{"formula": "Y2SiO5(11-1) (C2/c)/Ta3N5(110) (Cmcm) heterojunction", "xc": "ML-r2SCAN+rVV10 with HSE06 band edges", "valence offset (film less substrate) [eV]": -2.17}
{"formula": "HfSe3(001) (P21/m)/Si(100) (Fd-3m) heterojunction", "xc": "ML-r2SCAN+rVV10 with HSE06 band edges", "valence offset (film less substrate) [eV]": -0.04}
{"formula": "P42/mnm ZnF2(100) on I-42d AgGaS2(101)", "xc": "ML-r2SCAN+rVV10 with HSE06 band edges", "valence offset (film less substrate) [eV]": -3.71}
{"formula": "ThO2(110) (Fm-3m)/Si(100) (Fd-3m) heterojunction", "xc": "ML-r2SCAN+rVV10 with HSE06 band edges", "valence offset (film less substrate) [eV]": -3.80}